TiSb/SiGe(001)
functional: ML-r2SCAN with HSE06 band edges
remark: this method failed a lab check
n-type Schottky barrier height: 0.52 eV